Estimates, from a fitted model

Columns: ML-estimated Young modulus [GPa]; ML-estimated formation enthalpy [eV/atom]
HfZrMoC₃ | 430, -0.78